Predictions of a model fitted to DFT for real and hypothetical materials:

Task: estimate the ML-r2SCAN+rVV10 result for amorphous HfLaAlOxNy (Hf:La:Al = 49:32:19, O:N = 51:49) (remark: a learned potential made the glass).
Answer: modulus of elasticity 117 GPa